# ML estimates (not calculations)

formula; symmetry; case; functional; κL (isotopically pure) [W/m·K]
ErCoO₃ (erbium cobaltite); Pnma, No. 62; 300 K; ML-r2SCAN+U; 10.6
Rb₂Li₁₄Zr₃O₁₄; Immm, No. 71; 300 K; ML-r2SCAN; 2.96
Ba7Ti7GaAg7S22; Cmcm; at 300 K; ML-r2SCAN; 0.75
KLiFe₂Si₄O₁₂; C2/m, No. 12; 300 K; ML-r2SCAN+U; 4.7
CaAl2O4; Fd-3m; at 300 K; ML-r2SCAN; 8.0
Sm(IO₃)₃ (samarium iodate); P6₃, No. 173; 300 K; ML-r2SCAN; 1.01
K2Zn4Mn2Si4O15; Imm2; at 300 K; ML-r2SCAN+U; 1.64
MnTiSiO₆; P1, No. 1; 300 K; ML-r2SCAN+U; 13.4